Formula & Symmetry & Theory & Remark & Estimated least direct gap [eV] \\
\hline
Na$_{2}$Sb$_{3}$ & Fddd & ML-r2SCAN+rVV10 & - & 0.4 \\
C$_{13}$H$_{14}$Br$_{2}$Pt & C2/c & ML-HSE06 & - & 3.4 \\
Ta$_{7}$IrZr$_{4}$Ba$_{6}$Tl$_{6}$O$_{36}$ & R-3m & ML-HSE06 & - & 2.5 \\
VPuMgO$_{6}$ & P-1 & ML-HSE06 & - & 2.9 \\
TcAgSr$_{2}$O$_{6}$ & P2$_{1}$/c & ML-r2SCAN & - & 0.7 \\
Ni$_{2}$Ta$_{10}$Ca$_{3}$O$_{30}$ & Pnma & ML-r2SCAN & - & 2.5 \\
CaSi$_{4}$C$_{3}$N$_{2}$ & C2 & ML-r2SCAN+rVV10 & - & 2.6 \\
BaB$_{3}$N$_{3}$F$_{2}$ & P-1 & ML-r2SCAN+rVV10 & - & 4.8 \\
Sm2W4O15 & P-1 & ML-r2SCAN+U & 4f levels left out & 3.9 \\
Ni₂CuTeO₆ & P1 & ML-r2SCAN & - & 0.8 \\
Cs3La3ZrSe8 & R-3m & ML-r2SCAN+rVV10 & - & 1.9 \\
SrZnAsCl & P2/m & ML-r2SCAN+rVV10 & - & 1.1 \\